SrCa<sub>4</sub>P<sub>8</sub> (No. 12) | ML-r2SCAN+rVV10 | bulk modulus K: 57 GPa
Nd<sub>6</sub>Zn<sub>2</sub>CdTe<sub>12</sub> (No. 11) | ML-r2SCAN+rVV10 | bulk modulus K: 49.3 GPa
Hf<sub>5</sub>Mg<sub>2</sub>Ga<sub>2</sub>Fe<sub>4</sub> (No. 162) | ML-r²SCAN | bulk modulus K: 101 GPa
MgCuF<sub>4</sub> (No. 140) | ML-r2SCAN+U | bulk modulus K: 107 GPa
NiCoC4O5 (No. 64) | ML-r2SCAN+rVV10 | bulk modulus K: 48.1 GPa
Ga<sub>2</sub>Ge<sub>2</sub>SeS (No. 160) | ML-r2SCAN+rVV10 | bulk modulus K: 38.4 GPa
MnCr3Cu3Sb3W8 (Pmmm) | ML-r²SCAN | bulk modulus K: 179 GPa
KBiGeO<sub>4</sub> (No. 11) | ML-r²SCAN | bulk modulus K: 33.7 GPa
Ni<sub>4</sub>Cu<sub>2</sub>GeSi (No. 123) | ML-GGA-PBEsol | bulk modulus K: 205 GPa
TlNi<sub>2</sub>O<sub>2</sub> (No. 57) | ML-r²SCAN | bulk modulus K: 51.4 GPa
Y<sub>3</sub>Os<sub>8</sub>B<sub>6</sub> (No. 21) | ML-GGA-PBEsol | bulk modulus K: 252 GPa
IrAu<sub>4</sub> (No. 166) | ML-r2SCAN+rVV10 | bulk modulus K: 193 GPa
Y4BiAuC2 (Amm2) | ML-r²SCAN | bulk modulus K: 84 GPa
Ge3C7Sb3 (P3) | ML-r2SCAN+rVV10 | bulk modulus K: 76 GPa
KCa<sub>2</sub>Zn<sub>2</sub>C<sub>6</sub>Cl (No. 71) | ML-r2SCAN+rVV10 | bulk modulus K: 69 GPa
PuWV<sub>4</sub> (No. 216) | ML-r²SCAN | bulk modulus K: 165 GPa
Ba<sub>2</sub>AgI<sub>3</sub> (No. 11) | ML-r2SCAN+rVV10 | bulk modulus K: 22.3 GPa
ThCr5As6 (C2/m) | ML-r2SCAN+rVV10 | bulk modulus K: 96 GPa
Ca2PbTeO6 (P-1) | ML-r2SCAN+U | bulk modulus K: 110 GPa
Ba<sub>3</sub>Cu<sub>2</sub>Zn<sub>2</sub>Sb<sub>4</sub> (No. 164) | ML-r²SCAN | bulk modulus K: 46.8 GPa
Pt<sub>2</sub>Ga<sub>2</sub>Te<sub>5</sub> (No. 164) | ML-r2SCAN+rVV10 | bulk modulus K: 42.4 GPa
Fr3LiIrO4 (C2/c) | ML-r²SCAN | bulk modulus K: 33.0 GPa
CdCaS2 (Pnma) | ML-r²SCAN | bulk modulus K: 54 GPa
NiRhO<sub>3</sub> (No. 12) | ML-r²SCAN | bulk modulus K: 171 GPa